Surrogate-model predictions for materials that may not exist (not first-principles results):

When OSSn [I4/m, tetragonal] (at 300 K) is calculated with ML-r2SCAN+rVV10, the median phonon MFP for thermal transport is 70 nm.
We ran ML-r2SCAN on Be4LiO7Sb [P6_3mc, hexagonal] (at 300 K) and found that its median phonon MFP for thermal transport is 188 nm.
When Al2La6Mn2S15Sn [P2_1, monoclinic] (at 300 K) is calculated with ML-r2SCAN, the median phonon MFP for thermal transport is 33 nm.
We ran ML-r2SCAN+U on O4WY [Cmmm, orthorhombic] (at 300 K) and found that its median phonon MFP for thermal transport is 33 nm.
When CsHoS2 [R-3m] (at 300 K) is calculated with ML-r2SCAN+rVV10, the median phonon MFP for thermal transport is 25 nm.
When CdTe8Zn7 [F-43m, cubic] (at 300 K) is calculated with ML-r2SCAN, the median phonon MFP for thermal transport is 192 nm.
We ran ML-r2SCAN+rVV10 on AsOTe [C2/m, monoclinic] (at 300 K) and found that its median phonon MFP for thermal transport is 15 nm.
We ran ML-r2SCAN+U on Ni2O6TaW [P2_1/c, monoclinic] (at 300 K) and found that its median phonon MFP for thermal transport is 34 nm.